Calculated results with some random noise added

Q: What does approximate r2SCAN give for substitutional Zr on the Ga sublattice diffusing with a Ga vacancy with charge -2 in zinc-blende GaAs?
A: The activation energy for migration (in all three dimensions) is 1.79 eV.

Q: What does approximate r2SCAN give for vacancy-assisted Sn on Co sites (with V_Co) in hcp Co?
A: The migration energy (in all three dimensions) is 0.71 eV.